Q: What does ML-r2SCAN give for Pd dissolved in Co (hcp) at 650 K?
A: The free energy of grain boundary segregation is -0.26 eV.

Q: What does ML-r2SCAN and r2SCAN+rVV10 give for Sn3Se2S (Pnma)?
A: The high-frequency dielectric constant is 14.2.